Q: What does ML-DFT (r2SCAN) give for YSc3V2Ru5 in C2/m?
A: The reflectance (650 nm) is 58.5 %.

Q: What does ML-DFT (r2SCAN) give for Ti3CAl2N in Fd-3m?
A: The reflectance (650 nm) is 51.3 %.

Task: estimate the ML-DFT (r2SCAN) result for Sr4AuGa in C2/c.
Answer: reflectance (650 nm) 61.7 %

Q: What does ML-DFT (r2SCAN) give for MgMnAu4 in C2/m, monoclinic?
A: The reflectance (650 nm) is 66.1 %.

Task: estimate the ML-DFT (r2SCAN) result for Ti4WNi in P4/mmm, tetragonal.
Answer: reflectance (650 nm) 60.5 %

Task: estimate the ML-DFT (r2SCAN) result for Ca2Fe3Ge2 in C2/m.
Answer: reflectance (650 nm) 49.3 %

Q: What does ML-DFT (r2SCAN) give for Sc6RuSn2 in P-62m, hexagonal?
A: The reflectance (650 nm) is 45.9 %.

Task: estimate the ML-DFT (r2SCAN) result for Y4Sn5Si2 in P2/m, monoclinic.
Answer: reflectance (650 nm) 59.6 %

Task: estimate the ML-DFT (r2SCAN) result for Hf2AuZn in P4/mmm, tetragonal.
Answer: reflectance (650 nm) 55.8 %

Task: estimate the ML-DFT (r2SCAN) result for Sc3Sn2Ir7Rh8 in F-43m.
Answer: reflectance (650 nm) 66.3 %

Q: What does ML-DFT (r2SCAN) give for SnAg8Zn4 in I4/mmm, tetragonal?
A: The reflectance (650 nm) is 77.8 %.

Task: estimate the ML-DFT (r2SCAN) result for La4RhSn8 in Pmm2, orthorhombic.
Answer: reflectance (650 nm) 51.2 %